# Values estimated by a neural network for possibly hypothetical materials (not first-principles results)

When the Ga(010)–1L phosphorene interface is calculated with ML-r²SCAN+rVV10 with HSE06 band edges (remark: this method failed a lab check), the electron barrier is 0.56 eV.
When a β-In$_{0.25}$Ga$_{1.75}$O$_{3}$/β-AlGaO$_{3}$ heterostructure on a (−201) β-Al$_{1.25}$Ga$_{0.75}$O$_{3}$ substrate is calculated with an ML model of a dielectric-dependent hybrid+SOC (remark: this method failed a lab check), the electron barrier from the first layer into the second is 1.05 eV.
When a-Ge$_{0.88}$Ti$_{0.12}$O$_{1.556}$N$_{0.296}$ is calculated with ML-r2SCAN meta-GGA (remark: a learned potential made the glass), the estimated gap with tail states is 2.65 eV.
When Br6 Ga8 I18 Tb3 U1 [#146] is calculated with ML-r²SCAN+rVV10, the hole mass is 10.2 m_e.
We ran ML-r2SCAN meta-GGA on Al2 Br2 O4 Si1 [#62] and found that its mean lattice thermal conductivity with one isotope of each element at 300 K by the Boltzmann equation in r2SCAN is 8.7 W/(m K).
When VFeSb(110) deposited on Cu$_{2}$O(110) is calculated with ML-r²SCAN+rVV10 (remark: this method failed a lab check), the work of separation is 2.42 J/m².
We ran ML-r2SCAN meta-GGA on a V$_{3}$Ti gate electrode on a-ZrO$_{2}$ (remark: a learned potential made the glass) and found that its unrelaxed work of separation is 4.22 J/m².
We ran ML-r²SCAN with HSE06 band edges on a RuGa/InGaP$_{2}$(001) stack (remark: this method failed a lab check) and found that its electron barrier is 0.89 eV.
When CuTe(001) deposited on orthorhombic GeTe(100) is calculated with ML-r²SCAN+rVV10 (remark: this method failed a lab check), the work of separation is 0.32 J/m².
When Au4 Ga1 Pa1 Th4 [#83] is calculated with ML-r2SCAN meta-GGA, the bulk modulus is 102 GPa.
When monolayer arsenene on TiTe2 is calculated with ML-r²SCAN+rVV10 with HSE06 band edges (remark: this method failed a lab check), the electron barrier is 1.31 eV.
We ran ML-r²SCAN with HSE06 band edges on a $\mathrm{N_{S}}$ center in Cr3 Mg2 S8 V1 [#166] (remark: further charges may be stable) and found that its transition level above valence band (0/-1) is 0.67 eV.